Note: every value here is a machine-learned estimate of the named method's result; none was calculated or measured. Some random noise has been added.

The ML-predicted r2SCAN data give the segregation energy (best interface site versus semiconductor bulk, negative values favour pile-up) for the Na/Si (100) interface with one tellurium atom in place of a host Si atom (remark: an idealized interface) as about -3.4 eV.
Our ML-predicted r2SCAN estimate of the interfacial work of separation (both surfaces relaxed, impurity retained by the one that binds it more strongly) for the interface between W (110) and Al₂SiO₅ (001) containing a sheet density of 4.9e14 oxygen atoms per cm² (remark: not checked against measurements) is about 1.1 J/m2.
For reference, the ML-predicted r2SCAN best-site segregation energy (interface minus semiconductor interior) for an extra sodium atom between lattice sites at the boundary between Ge (111) and a film of NiSi₂ (fluorite type) (remark: an idealized interface) is about -1.0 eV.
Next is the Fe (110)/NiGe (210) boundary decorated with 1/4 ML of nitrogen (remark: not checked against measurements), where ML-predicted r2SCAN puts the separation energy per unit area (after relaxation, impurity kept on the side that minimizes the energy) at 2.5 J/m2.
Evaluating the separation energy per unit area (after relaxation, impurity kept on the side that minimizes the energy) for an overlayer of Cu (111) on B-ended Mo₂B (001) with chlorine at 12.3 atoms per nm² at the buried interface (remark: this method has passed no lab check, and failed one on pairs that react) with ML-predicted r²SCAN+rVV10 gives 1.7 J/m2.
Within ML-predicted r2SCAN, the segregation energy (best interface site versus semiconductor bulk, negative values favour pile-up) for an interface between Mo and Si (100) containing interstitial sodium (remark: an idealized interface) comes to -1.2 eV.
For the complex formed when hydrogen at an interstitial site joins a vacancy decorated with four Ge on adjacent substitutional sites in diamond cubic silicon, we find the ML-predicted HSE06 incremental binding energy (separate cluster and interstitial minus the combined complex, all neutral) to be about 2.42 eV.
Question: For the NiAl (110)/Si-ended CoSi (111) interface with an amount of oxygen equivalent to 3/4 ML (remark: not checked against measurements), what is the interfacial work of separation (both surfaces relaxed, impurity retained by the one that binds it more strongly) in ML-predicted r2SCAN? Answer: about 0.76 J/m2.
At the ML-predicted r2SCAN level, the interface segregation energy (lowest-energy interface site minus semiconductor bulk site) for a-Ti₀.₆Zn₀.₄O₁.₆ on SiGe (100) with a single hafnium interstitial at the interface (remark: an idealized interface; a learned potential made the glass) is -4.84 eV.
In the ML-predicted HSE06 description of a defect pair of an O vacancy and a Cd-for-Ga substitution in monoclinic ZnGaInO4 (P2/m, No. 10, ordered arrangement of the alloy atoms), the binding energy of the complex (neutral defects, energy cost of separating the pair) is 2.32 eV.
For a system consisting of phosphorus at a site normally held by Te immediately neighbouring lithium occupying one Te site in 1L-MoTe₂, the ML-predicted HSE06 binding energy (neutral pair relative to its separate neutral parts, positive if bound) is 0.9 eV.
The predicted complex binding energy for neutral defects (energy cost of separating the pair) for an Ag–C defect pair (Agᵢ–C(Zr)) in O₄SiZr (I4₁/amd, No. 141), using ML-predicted HSE06, is 3.1 eV.
Within ML-predicted HSE06, the binding energy (neutral pair relative to its separate neutral parts, positive if bound) for the V_W defect and substitutional palladium on the W site in adjacent positions in the 1L-WSe₂ lattice comes to 1.0 eV.
